Within ML-r²SCAN, orthorhombic lanthanum manganese technetium germanide La$_{2}$MnTc$_{3}$Ge$_{4}$ (space group Pmmn, no. 59) is found to have a second-order elastic constant C$_{33}$ of 192 GPa.

Within ML-r²SCAN+U, orthorhombic barium strontium iridium oxide Ba$_{2}$Sr$_{4}$Ir$_{3}$O$_{12}$ (space group P2$_{1}$2$_{1}$2$_{1}$, no. 19) is found to have a dE_g/dP of -2 meV/GPa.